At the ML-r2SCAN level, EuCsSiS4 (P212121, No. 19) shows a h⁺ polaron eff. mass of 3.24 m0. According to ML-r2SCAN, SnPt2MgO6 (Pmmm, No. 47) has an elastic modulus c11 of 332 GPa.